Surrogate-model predictions

At the surrogate r2SCAN+rVV10 level, trigonal La2O3(0001) covered by orthorhombic Fe3C(010) (remark: this method failed a lab check: work of separation) shows a work of separation per unit area of 1.7 J/m^2.
At the surrogate r2SCAN+rVV10 level, rhombohedral BaNiF6(11-20) covered by β′-NbRu(111) (remark: this method failed a lab check: work of separation) shows a work of separation per unit area of 3.6 J/m^2.